Machine-learning estimates, not calculations

compound & space group & system & method & result \\
\hline
4H-silicon carbide & - & In replacing Si paired with Mg replacing C (In_Si–Mg_C) & estimated HSE & binding energy (positive if they attract) (between neutral defects) 2 eV \\
monoclinic zirconia & No. 14 & La replacing Zr paired with a Zr-on-O antisite defect (La_Zr–Zr_O) & ML-HSE & binding energy (positive if they attract) (between neutral defects) 4 eV \\
zincite (zinc oxide) & - & Ca replacing Zn paired with Mn replacing Zn (Ca_Zn–Mn_Zn) & surrogate HSE & binding energy (positive if they attract) (Ca_Zn(0) + Mn_Zn(0) → Ca_Zn–Mn_Zn(0)) 0.08 eV \\
boron nitride & No. 216 & Hf replacing B paired with Sb replacing B (Hf_B–Sb_B) & surrogate HSE & binding energy (positive if they attract) (between neutral defects) 1.27 eV \\
HZO & No. 7 & Se replacing O paired with W replacing Zr (Se_O–W_Zr), long-range-ordered alloy & ML-HSE & binding energy (positive if they attract) (Fermi level at the conduction band's bottom) 1 eV \\
cubic scandium oxide & - & Mo replacing Sc paired with Si replacing O (Mo_Sc–Si_O) & estimated HSE & binding energy (positive if they attract) (Mo_Sc(+1) + Si_O(-2) → Mo_Sc–Si_O(-1)) 2.27 eV \\
alpha-alumina & No. 167 & F replacing O paired with Fe replacing Al (F_O–Fe_Al) & surrogate HSE & binding energy (positive if they attract) (Fermi level at the valence band's top) -0.89 eV \\
zinc-blende SiGe & No. 216 & As replacing Si paired with Sc replacing Ge (As_Si–Sc_Ge), long-range-ordered alloy & surrogate HSE & binding energy (positive if they attract) (As_Si(+1) + Sc_Ge(-1) → As_Si–Sc_Ge(0)) 0.8 eV \\
hafnium oxide & No. 29 & Cu replacing Hf paired with a vacancy on the Hf sublattice (Cu_Hf–V_Hf) & ML-HSE & binding energy (positive if they attract) (Cu_Hf(-1) + v_Hf(-1) → Cu_Hf–v_Hf(-2)) 1.26 eV \\
sinoite (disilicon dinitride oxide) & - & Te replacing O paired with Y replacing Si (Te_O–Y_Si) & ML-predicted HSE & binding energy (positive if they attract) (Te_O(0) + Y_Si(0) → Te_O–Y_Si(0)) 2.06 eV \\
fluorite calcium fluoride & - & P replacing F paired with the Co interstitial (P_F–Coᵢ) & estimated HSE & binding energy (positive if they attract) (P_F(-1) + Co_i(+1) → P_F–Co_i(0)) 1.92 eV \\
monoclinic gallium oxide & - & Sc replacing Ga paired with the Na interstitial (Sc_Ga–Naᵢ) & ML-HSE & binding energy (positive if they attract) (Sc_Ga(0) + Na_i(+1) → Sc_Ga–Na_i(+1)) 0.07 eV \\
zinc-blende indium phosphide & - & Ca replacing In paired with Sn replacing In (Ca_In–Sn_In) & surrogate HSE & binding energy (positive if they attract) (between neutral defects) 1.65 eV \\
rock-salt magnesium oxide & - & C replacing Mg paired with S replacing O (C_Mg–S_O) & ML-estimated HSE & binding energy (positive if they attract) (Fermi level at the valence band's top) 1.07 eV \\
rhombohedral perovskite lanthanum aluminate & - & N replacing O paired with P replacing O (N_O–P_O) & ML-estimated HSE & binding energy (positive if they attract) (N_O(+1) + P_O(+3) → N_O–P_O(+4)) 2.68 eV \\
α-quartz SiO2 & P3221 & Al on Si's site next to Zn on Si's site & ML-estimated HSE & binding energy (positive if they attract) (Al_Si(-1) + Zn_Si(0) → Al_Si–Zn_Si(-1)) 0.81 eV \\